Sc4CSb2N (P-3m1) by ML-r²SCAN -> modulus of rigidity 57 GPa
V2Re6MoW3C6 (P-42m) by ML-r²SCAN -> modulus of rigidity 203 GPa
CsC7Ga3 (Pc) by ML-r²SCAN -> modulus of rigidity 45.6 GPa
Zn8Fe3Sc5O20 (P63/mmc) by ML-r²SCAN -> modulus of rigidity 60 GPa